tantalum molybdenum oxide TaMo2O6 (space group #12) / ML-r2SCAN+rVV10 / largest principal value of ω_p 2.00 eV
Zn5CuAg9Ir2Pt (space group #156) / ML-r2SCAN meta-GGA / lowest bare plasma energy over all polarisations 4.35 eV
Pu3Se4 (space group P63mc) / ML-r2SCAN meta-GGA / reflectance trough wavelength 549 nm
Mo3SPd (space group Pm-3m) / ML-r2SCAN meta-GGA / phonon cutoff frequency 367 cm-1
ordered Ba1.5Sr0.5Ca5Cu2Si3 (space group #13) / ML-r2SCAN meta-GGA / spectral reflectance R(λ) at 633 nm 45.6 %
InCaSn intermetallic (space group #194) / ML-r2SCAN meta-GGA / width of the hyperbolic region 0.000 eV
La4N2O3 (space group #12) / ML-r2SCAN+rVV10 / ω_LO,max at Γ 608 cm-1
Mg5Ga (space group P4/mmm) / ML-r2SCAN meta-GGA / energy of the lowest-lying plasmon 11.7 eV